Estimates from a network trained on simulations for possibly hypothetical materials

We ran ML-r2SCAN with HSE06 band edges on Al on Hf's site in HfO2 in P21/c (remark: further charges may be stable) and found that its (0/−) CTL above the VBM is 1.03 eV.
When Mg incorporated on the Ga sublattice in GaAlAs2 in I-42d, no. 122 is calculated with ML-DD-RSH-CAM (remark: further charges may be stable), the (0/−) CTL above the VBM is 0.02 eV.
We ran ML-r2SCAN with HSE06 band edges on N on O's site in BaAgP3O9 in P212121 (remark: further charges may be stable) and found that its (0/−) CTL above the VBM is 1.78 eV.
We ran ML-HSE06 hybrid DFT on Pa on Mg's site in MgPa2O6 in Pnnm (remark: further charges may be stable) and found that its (0/−) CTL above the VBM is 4.33 eV.
When Bi on F's site in BiMgSiF9 in Pm is calculated with ML-HSE06 hybrid DFT (remark: further charges may be stable), the (0/−) CTL above the VBM is 5.15 eV.
We ran ML-HSE06 hybrid DFT on the Ag vacancy in Ag2InBSe4 in I-4, no. 82 (remark: further charges may be stable) and found that its (0/−) CTL above the VBM is 0.04 eV.
We ran ML-HSE06 hybrid DFT on O incorporated on the F sublattice in BaLiSeF in P4/nmm, no. 129 (remark: further charges may be stable) and found that its (0/−) CTL above the VBM is 0.60 eV.
We ran ML-HSE06 hybrid DFT on Sb incorporated on the Te sublattice in LaAgTeS in P2_1/c, no. 14 (remark: further charges may be stable) and found that its (0/−) CTL above the VBM is 0.23 eV.
We ran ML-HSE06 hybrid DFT on the F vacancy in RbAu2F7 in C2/c, no. 15 (remark: further charges may be stable) and found that its (0/−) CTL above the VBM is 3.39 eV.
We ran ML-DD-RSH-CAM on N incorporated on the S sublattice in Cs2AgNbS4 in Fddd, no. 70 (remark: further charges may be stable) and found that its (0/−) CTL above the VBM is 1.80 eV.
We ran ML-DD-RSH-CAM on Li incorporated on the Ca sublattice in β-Ca3Al2N4 (remark: further charges may be stable) and found that its (0/−) CTL above the VBM is 0.71 eV.
We ran ML-r2SCAN with HSE06 band edges on the Li vacancy in Li3BeH5 in I4/mcm, no. 140 (remark: further charges may be stable) and found that its (0/−) CTL above the VBM is 1.17 eV.
We ran ML-HSE06 hybrid DFT on Si incorporated on the Sb sublattice in CaInSbO5 in C2/c, no. 15 (remark: further charges may be stable) and found that its (0/−) CTL above the VBM is 1.25 eV.
We ran ML-r2SCAN with HSE06 band edges on N incorporated on the O sublattice in BaO in Fm-3m, no. 225 (remark: further charges may be stable) and found that its (0/−) CTL above the VBM is 2.18 eV.
We ran ML-DD-RSH-CAM on Li incorporated on the Zn sublattice in ZnAl2Te4 in I-4, no. 82 (remark: further charges may be stable) and found that its (0/−) CTL above the VBM is 0.16 eV.
When C incorporated on the O sublattice in K2BaAuBO3 in P6_3/mmc, no. 194 is calculated with ML-DD-RSH-CAM (remark: further charges may be stable), the (0/−) CTL above the VBM is 2.95 eV.